Formula & Symmetry & Case & Theory & Remark & Result \\
\hline
Pr3SiGe & P4/mbm & - & ML-DFT (r2SCAN) & - & CIELAB lightness L* 75.4 \\
C7H3AgN2Se2S & P21/c & - & ML-r²SCAN+rVV10 & - & electron effective mass m$_{n}$* (density of states) 5.5 mₑ \\
AuRuGe$_{11}$ & C2/m, #12 & - & ML-DFT (r2SCAN) & - & Im ε$_{inter}$ at ħω = 0.5 eV 38.1 \\
orthorhombic Cu$_{3}$Sn (100) grown on tetragonal MoSi$_{2}$ (001) & - & - & ML-r²SCAN+rVV10 & - & work function difference (film minus the substrate) 0.12 eV \\
Ti$_{4}$Ni$_{8}$Pt$_{3}$Rh & P$\bar{6}$m2, #187 & - & ML-DFT (r2SCAN) & - & reflection dip wavelength λ$_{dip}$ 524 nm \\
NiRu$_{5}$ & Cc, #9 & - & ML-r²SCAN+rVV10 & - & single-crystal elastic constant C11 552 GPa \\
Co$_{2}$Rh$_{4}$Sn & C2/m, #12 & - & ML-DFT (r2SCAN) & - & largest intraband plasma frequency 4.19 eV \\
Sr$_{2}$Pt$_{4}$Ge$_{3}$Si & P$\bar{4}$m2, #115 & - & ML-DFT (r2SCAN) & - & single-crystal elastic constant C33 162 GPa \\
Rh$_{4}$Ru$_{5}$Zn & P4/mmm, #123 & - & ML-DFT (r2SCAN) & - & spectral reflectance R(λ) at 450 nm 74.1 % \\
BaY$_{5}$CoGe$_{7}$ & Cmme, #67 & - & ML-DFT (r2SCAN) & - & λ × ρ$_{0}$ 43.1 ×10⁻¹⁶ Ω m² \\
B$_{12}$H$_{11}$N$_{2}$O$_{8}$V & P2$_{1}$/m, #11 & - & ML-r²SCAN+rVV10 shifted to the HSE06 gap & - & long-wavelength refractive index 1.70 \\
AgAlSe$_{2}$ & I$\bar{4}$2d, #122 & Se monovacancy (VSe) & ML-DD-RSH-CAM & further charges may be stable & (0/1−) level's depth below the conduction band minimum 0.52 eV \\
Nb3CrReB4N7 & Pm & - & ML-DFT (r2SCAN) & - & single-crystal elastic constant C66 219.3 GPa \\
CsAsS$_{3}$ & P2$_{1}$, #4 & - & ML-r²SCAN+rVV10 shifted to the HSE06 gap & - & lowest photon energy with direct absorption coefficient α$_{dir}$ ≥ 1 μm⁻¹ 2.85 eV \\
TlMnGaF$_{6}$ & P321, #150 & - & ML-r²SCAN+U & - & width of the magnon spectrum 0.30 meV \\
GdAgSn & P6$_{3}$mc, #186 & - & ML-DFT (r2SCAN) & - & Im ε$_{inter}$ at ħω = 1.5 eV 22.1 \\
Ga$_{7}$Te$_{10}$ & R32, #155 & - & ML-r²SCAN and r²SCAN+rVV10 & - & optical reflectivity at photon energies below E$_{g}$ 0.249 \\
YAu$_{2}$Sn & P6$_{3}$/mmc, #194 & - & ML-DFT (r2SCAN) & - & atomic volume 21.9 Å^3/atom \\
C$_{9}$F$_{13}$NO$_{6}$ & P2$_{1}$, #4 & - & ML-DFT (r2SCAN) & - & E$_{g}$ (r2SCAN, no SOC) 3.96 eV \\
Ag$_{2}$AlLaO$_{4}$ & P$\bar{3}$m1, #164 & - & ML-r²SCAN+U & - & slope of E$_{g}$ versus pressure 15 meV/GPa \\
Nb$_{2}$VAuN & P4/mmm, #123 & - & ML-DFT (r2SCAN) & - & minimum reflectance of the dip 51.8 % \\
tetragonal Sr2RhGeSn4 & I-4m2 & - & ML-DFT (r2SCAN) & - & single-crystal elastic constant C12 39 GPa \\
Ti$_{7}$GeO$_{16}$ & P1, #1 & - & ML-r²SCAN+U & - & calculated density 4.37 g/cm3 \\
Cr$_{4}$SF$_{11}$ & P1, #1 & - & ML-hybrid DFT (HSE06) & - & optical polarizability 19.4 Å³ per formula unit \\